Surrogate-model predictions

P63/mmc Tc(10-10) on Fm-3m ZrN(100); estimated r2SCAN+rVV10; work of separation per unit area 3.15 J m⁻²
R-3m BaNiF6(11-20) on R-3m RbSmS2(0001); estimated r2SCAN+rVV10; work of separation per unit area 0.64 J m⁻²
Pm-3m TiRu(111) on Fm-3m TaC(100); estimated r2SCAN+rVV10; work of separation per unit area 3.41 J m⁻²
F-43m ErAuSn(110) on P3121 BeF2(10-11); estimated r2SCAN+rVV10; work of separation per unit area 1.15 J m⁻²
I4/mmm NbGa3(001) on Pmmn Cu3Ge(100); estimated r2SCAN+rVV10; work of separation per unit area 2.63 J m⁻²
Pnma Ni2Si(001) grown on Fd-3m ZnAl2S4(110); estimated r2SCAN+rVV10 (remark: this method failed a lab check: work of separation); work of separation per unit area 1.37 J m⁻²
Fm-3m TiN(100) grown on Fd-3m CoAl2O4(100); estimated r2SCAN+rVV10 (remark: this method failed a lab check: work of separation); work of separation per unit area 2.39 J m⁻²
Fm-3m Al(100) grown on Pm-3m Ti3InN(100); estimated r2SCAN+rVV10; work of separation per unit area 2.89 J m⁻²
C2/m Nb2Se(001) grown on Pca21 HfO2(110); estimated r2SCAN+rVV10 (remark: this method failed a lab check: work of separation); work of separation per unit area 1.34 J m⁻²
I4/m Ti5Te4(100) on Fm-3m HgF2(111); estimated r2SCAN+rVV10 (remark: this method failed a lab check: work of separation); work of separation per unit area 2.1 J m⁻²
P63/mmc MoTe2(0001) grown on R-3m RbTbSe2(11-20); estimated r2SCAN+rVV10; work of separation per unit area 0.35 J m⁻²
P4/mmm TiAl(101) on Pm-3m Ca3SnO(110); estimated r2SCAN+rVV10 (remark: this method failed a lab check: work of separation); work of separation per unit area 1.23 J m⁻²
I4/m Zr5Te4(110) grown on P4/nmm CuMnAs(001); estimated r2SCAN+rVV10; work of separation per unit area 1.63 J m⁻²
Fm-3m Rh(110) grown on I4/mcm Ta2B(001); estimated r2SCAN+rVV10; work of separation per unit area 5.85 J m⁻²
Pm-3m FeRh(100) grown on Pm-3m MgAg(100); estimated r2SCAN+rVV10; work of separation per unit area 2.98 J m⁻²
P6/mmm TiB2(10-11) on P-6m2 LiPd(10-11); estimated r2SCAN+rVV10; work of separation per unit area 2.65 J m⁻²
Fdd2 Ba3P4(110) grown on Fd-3m ZnRh2O4(100); estimated r2SCAN+rVV10; work of separation per unit area 2.37 J m⁻²
Fm-3m Cu(111) grown on Fd-3m Ge(100); estimated r2SCAN+rVV10 (remark: this method failed a lab check: work of separation); work of separation per unit area 2.11 J m⁻²
Fm-3m Ag(100) grown on R-3m RbErS2(10-14); estimated r2SCAN+rVV10 (remark: this method failed a lab check: work of separation); work of separation per unit area 0.79 J m⁻²
P6/mmm LaGa2(0001) grown on I41/amd TiO2(101); estimated r2SCAN+rVV10 (remark: this method failed a lab check: work of separation); work of separation per unit area 2.14 J m⁻²
P42/ncm AuI(001) on P3121 BaZnO2(01-12); estimated r2SCAN+rVV10; work of separation per unit area 0.35 J m⁻²
Im-3m Mo(110) on Cmce Ta3I7(001); estimated r2SCAN+rVV10 (remark: this method failed a lab check: work of separation); work of separation per unit area 0.91 J m⁻²
P63/mmc Sr(0001) grown on P63mc ZnS(10-10); estimated r2SCAN+rVV10 (remark: this method failed a lab check: work of separation); work of separation per unit area 1.29 J m⁻²
F-43m GaP(111)A on I4/m Ga2Te5(100); estimated r2SCAN+rVV10; work of separation per unit area 1.04 J m⁻²
Fm-3m Al(110) grown on P6322 Ni3N(11-21); estimated r2SCAN+rVV10; work of separation per unit area 3.42 J m⁻²
Pm-3m Sc3InN(110) on P42/mnm V8N(110); estimated r2SCAN+rVV10; work of separation per unit area 3.43 J m⁻²
Pm-3m PbTiO3(110) grown on R-3m NaScO2(10-14); estimated r2SCAN+rVV10; work of separation per unit area 1.05 J m⁻²
Pm-3m TbZn(111) grown on Cmc21 Al4CO4(110); estimated r2SCAN+rVV10 (remark: this method failed a lab check: work of separation); work of separation per unit area 2.19 J m⁻²
R-3 ZnPdF6(0001) grown on P21 Te2O5(10-1); estimated r2SCAN+rVV10; work of separation per unit area 0.72 J m⁻²
P4/mmm SrNb4O6(001) grown on I4/mmm Ba2PbO4(001); estimated r2SCAN+rVV10 (remark: this method failed a lab check: work of separation); work of separation per unit area 2.72 J m⁻²
Pa-3 PdAs2(110) grown on P-4m2 AlInAs2(100) [zincblende (110)]; estimated r2SCAN+rVV10 (remark: this method failed a lab check: work of separation); work of separation per unit area 1.43 J m⁻²
Fm-3m HoAs(100) grown on P63/mmc Na3P(0001); estimated r2SCAN+rVV10 (remark: this method failed a lab check: work of separation); work of separation per unit area 0.62 J m⁻²